Estimates for ideal, clean interfaces

Formula; Theory; Remark; Work of separation per unit area [J m⁻²]
C2/m NbSb2(001)/P-62m Pt2Ge(10-11) junction; ML-predicted r2SCAN+rVV10; -; 3.1
Pm-3n V3Ge(100) on P6/mmm YB2(10-11); ML-predicted r2SCAN+rVV10; -; 3.8
P2/c InNbO4(010)/Pnma Sn2S3(001) junction; ML-predicted r2SCAN+rVV10; -; 0.4
I4/mmm Pa(110) on I4/mcm CuAl2(101); ML-predicted r2SCAN+rVV10; -; 3
P6_3/mmc CuS(0001)/Pm-3m LuMg(100) junction; ML-predicted r2SCAN+rVV10; -; 4.8
P-4m2 InGaSb2(001) [zincblende (100)] on F-43m ScAuSn(100); ML-predicted r2SCAN+rVV10; -; 2
Fm-3m ScS(100)/Pm-3n V3Sn(100) junction; ML-predicted r2SCAN+rVV10; -; 1.7
Fm-3m Rh2P(100) on Pm-3m KMgH3(100); ML-predicted r2SCAN+rVV10; this method failed a lab check: work of separation; 1.1
P4/mmm Sr2Nb5O9(001)/P2_1/c ZrO2(111) junction; ML-predicted r2SCAN+rVV10; this method failed a lab check: work of separation; 1.3
Fm-3m CdO(100)/P2_1/c NdPO4(001) junction; ML-predicted r2SCAN+rVV10; -; 0.8
Pnma SrCaGe(001)/Pnnm CaBr2(100) junction; ML-predicted r2SCAN+rVV10; -; 0.5
P2_1/c MoO2(10-1)/Pnma GdScO3(110) junction; ML-predicted r2SCAN+rVV10; this method failed a lab check: work of separation; 1.4
Pnma PdSi(101)/P4/mmm Ca3BN3(110) junction; ML-predicted r2SCAN+rVV10; this method failed a lab check: work of separation; 1.5
I41/amd Zr9S2(101) on Pm-3m CoGa(110); ML-predicted r2SCAN+rVV10; -; 3.4
Fd-3m LaNi2(110)/Fm-3m Ni(100) junction; ML-predicted r2SCAN+rVV10; -; 3.9
Fm-3m ScB12(100)/R-3c Ga2O3(01-12) junction; ML-predicted r2SCAN+rVV10; this method failed a lab check: work of separation; 3
Fm-3m Cs2TeBr6(111)/R-3m KDyS2(0001) junction; ML-predicted r2SCAN+rVV10; -; 0.4
P6/mmm BaAg5(10-10)/Fm-3m Cu(111) junction; ML-predicted r2SCAN+rVV10; -; 2.2
Cmc2_1 BaZnF4(010)/Fd-3m ZnGa2O4(110) junction; ML-predicted r2SCAN+rVV10; -; 0.8
Fm-3m Al(110)/R-3c Ni3C(11-23) junction; ML-predicted r2SCAN+rVV10; -; 3.5
Pnma TiB(101) on Pm-3m VTc(110); ML-predicted r2SCAN+rVV10; -; 4.7
Pm-3n W(100)/Fm-3m NbC(100) junction; ML-predicted r2SCAN+rVV10; -; 4.1
P-3m1 CaZn2As2(0001)/Fm-3m PbS(111) junction; ML-predicted r2SCAN+rVV10; -; 0.6
Pm-3m ThTe(111) on Fm-3m Cu(110); ML-predicted r2SCAN+rVV10; -; 2.6